Zr9Te3PS12 (space group Amm2) was studied in ML-r²SCAN, where its interband ε_2 at 0.75 eV equals 3.57.